# Approximate values from a learned model for possibly hypothetical materials (not first-principles results)

Within ML-r2SCAN, ZnBi2O4 (Pnma) is found to have a hole DOS mass mdh of 3.7 m_0. Ca2Co4GeAs3 (P-4m2, tetragonal) was studied in ML-r2SCAN, where its stiffness matrix element C12 equals 52 GPa. Within ML-r2SCAN+rVV10, PtMoS4 (Cm, monoclinic) is found to have a net magnetic moment μ of 0.00 Bohr magnetons per atom. Within ML-r2SCAN, NdRh2Zn3 (P6/mmm, hexagonal) is found to have an optical dielectric constant (real part, 633 nm) of -4.